A fitted model's guesses for known or invented materials (not simulated directly)

1. AlAs1−xSbx (x = 0.3125)–GaAs heterointerface on a (001) In0.625Al0.375As substrate: ML-HSE06 + SOC (remark: this method failed a lab check) band offset CBM(GaAs) − CBM(AlAs0.6875Sb0.3125) -0.54 eV
2. orthorhombic TaSi2P2SeS in #62: ML-r2SCAN compression modulus 33.8 GPa
3. orthorhombic CaSbO(CO3) in #62: ML-r2SCAN electronic dielectric constant 3.63
4. monoclinic yttrium tantalate (YTaO4) in #13, Cl substitutional on O: ML-HSE06 (remark: further charges may be stable) (+1/0) thermodynamic transition level above the valence band edge 4.69 eV